Learned estimates of DFT results for known or invented materials (not first-principles results)

| Formula | Symmetry | Case | Theory | Result |
|---|---|---|---|---|
| Al2SiO5 | Pnma | T/K = 300 | ML-r2SCAN | phonon frequency at which cumulative κ_lat reaches 90% of the total 284 cm-1 |
| Ca6Mn8V4Sn3Rh7 | C2/m | - | ML-r2SCAN | interband imaginary permittivity ε″ at 3 eV 13.7 |
| AgZn2AlS4 | I-4 | - | ML-HSE06 | bandgap calculated with spin–orbit coupling (SOC) 3.11 eV |
| Ra4AsBr3 | I4mm | - | ML-r²SCAN+rVV10 | total density of states (TDOS) at E_F 0.412 per eV per atom |